Approximate values: calculated results with some random noise added.

The E$_{c}$(Ge) - E$_{c}$(Si) that approximate r²SCAN assigns to the Ge/Si(001) interface is 0.4 eV.
Modelling the Si$_{0.75}$Ge$_{0.25}$/Si(110) heterointerface (remark: the alloy is an ordered stand-in) with approximate HSE, one finds that the E$_{c}$(Si$_{0.75}$Ge$_{0.25}$) - E$_{c}$(Si) is about 0.0 eV.
Evaluating the E$_{c}$(Si$_{0.5}$Ge$_{0.5}$) - E$_{c}$(Ge) for the Si$_{0.5}$Ge$_{0.5}$/Ge(001) heterointerface (remark: the alloy is an ordered stand-in) with approximate HSE gives about -0.15 eV.
Here the E$_{c}$(Si$_{0.5}$Ge$_{0.5}$) - E$_{c}$(Si) for the Si$_{0.5}$Ge$_{0.5}$/Si(111) heterointerface (remark: the alloy is an ordered stand-in) is given by approximate r²SCAN as -0.05 eV.
The table lists the approximate r²SCAN E$_{c}$(Si$_{0.5}$Ge$_{0.5}$) - E$_{c}$(Si) for the Si$_{0.5}$Ge$_{0.5}$/Si(110) heterointerface (remark: the alloy is an ordered stand-in) as -0.03 eV.
For a system consisting of the Si$_{0.5}$Ge$_{0.5}$/Ge(001) heterointerface (remark: the alloy is an ordered stand-in), the approximate HSE E$_{c}$(Si$_{0.5}$Ge$_{0.5}$) - E$_{c}$(Ge) is -0.3 eV.
Approximate HSE | the In$_{0.25}$Ga$_{0.75}$As/GaAs(001) interface | E$_{c}$(In$_{0.25}$Ga$_{0.75}$As) - E$_{c}$(GaAs) | -0.31 eV
The value we adopt for the approximate HSE E$_{c}$(GaAs) - E$_{c}$(Ge) of the interface of GaAs on Ge(001) is about -0.1 eV.
At the approximate r²SCAN level, the E$_{c}$(Ge) - E$_{c}$(Si) for the Ge/Si(111) interface is about 0.24 eV.
